Values estimated by a neural network for possibly hypothetical materials:

orthorhombic ZrSi(001)/orthorhombic CuSe₂(010) junction
functional: ML-r²SCAN+rVV10
remark: this method failed a lab check
interfacial work of separation: 2.16 J/m2

Ce₃BN in Pm3̄m, no. 221
functional: ML-r²SCAN, quasi-harmonic to first order
average linear CTE at room temperature (r2SCAN): 7.9 10⁻⁶/K

Ni₅Rh₃ in Cmmm, no. 65, (2 2 1) surface plane
functional: ML-RPBE
RPBE adsorption energy of H: -0.44 eV

NaCe(SeO4)2·H2O in P32
functional: ML-r²SCAN+U
K_0: 45.6 GPa

bilayer PtNi₂Se₆
functional: ML-r²SCAN+rVV10
remark: this method failed a lab check
work of adhesion: 0.433 J/m2

Ca₂Al₂Ge₂Te in P6₃/mmc, no. 194
functional: ML-r²SCAN
estimated band-gap energy: 0.10 eV

Au₂Cu₃Sn in P3̄m1, no. 164
functional: ML-r²SCAN
modulus of rigidity (G): 20.3 GPa

NbVIr₂Sn₂ in Pm, no. 6, (1 1 1) surface plane
functional: ML-r²SCAN
γ_surf: 2.01 J/m2

Cs₃GeF₇ in P4/mbm, no. 127
functional: ML-r²SCAN
remark: without LO-TO splitting
ω_max(Γ): 620 1/cm

LaPb₃ on a BeTe(001) substrate
functional: ML-r²SCAN with HSE06 band edges
remark: this method failed a lab check
electron Schottky barrier: 1.49 eV

I-42d ZnSnAs2(110) on F-43m BeTe(110)
functional: ML-r²SCAN+rVV10 with HSE06 band edges
VBO (ZnSnAs₂ − BeTe): 0.37 eV

Mg₁₈V₂CrO₃₆ in Im3̄, no. 204
functional: ML-r²SCAN
estimated band-gap energy: 0.77 eV